Machine-learning estimates, not calculations

Within ML-predicted HSE06, Te on the O sublattice directly beside the Hf monovacancy in HfO2 [Pca21] is found to have a binding energy associated with Te_O(+2) + v_Hf(0) → Te_O–v_Hf(+2) of 6.82 eV. Substitutional Al on the O site in the first coordination shell of the Cr_i defect in alpha-Al2O3 [R-3c] was studied in surrogate HSE06, where its binding energy at E_F = the conduction band's bottom equals 1.29 eV.